Pd2B on InAs(001) was studied in ML-r2SCAN with HSE06 band edges (remark: this method failed a lab check), where its electron barrier equals -0.34 eV.
a Sm contact on SiGe(001) was studied in ML-r2SCAN with HSE06 band edges (remark: this method failed a lab check; 4f levels left out), where its electron barrier equals 0.28 eV.
Within ML-r2SCAN with HSE06 band edges, a TiB2 contact on BAs(001) (remark: this method failed a lab check) is found to have an electron barrier of 1.08 eV.
a HfGe2 contact on Si(001), with segregated P was studied in ML-r2SCAN with HSE06 band edges (remark: this method failed a lab check), where its electron barrier equals 0.24 eV.
Nb2AlC on Si(110), with segregated Sb was studied in ML-r2SCAN with HSE06 band edges (remark: this method failed a lab check), where its electron barrier equals 0.18 eV.
a Sr5Ge3 contact on InAs(001) was studied in ML-r2SCAN with HSE06 band edges (remark: this method failed a lab check), where its electron barrier equals -0.57 eV.
a FePt contact on SiGe(001) was studied in ML-r2SCAN with HSE06 band edges (remark: this method failed a lab check), where its electron barrier equals 0.77 eV.
Within ML-r2SCAN with HSE06 band edges, Hf2Ga3 on GaN(000-1) (remark: this method failed a lab check) is found to have an electron barrier of 1.07 eV.
Within ML-r2SCAN with HSE06 band edges, Cr3Si on Ge(001) (remark: this method failed a lab check) is found to have an electron barrier of 0.57 eV.
a CaPb3 contact on 3C-SiC(001) was studied in ML-r2SCAN with HSE06 band edges (remark: this method failed a lab check), where its electron barrier equals 0.33 eV.
Within ML-r2SCAN with HSE06 band edges, a Ti3Ir contact on H-terminated diamond(111) (remark: this method failed a lab check) is found to have an electron barrier of 4.50 eV.
an Y3Au2 contact on Si(110), with segregated Be was studied in ML-r2SCAN with HSE06 band edges (remark: this method failed a lab check), where its electron barrier equals 0.42 eV.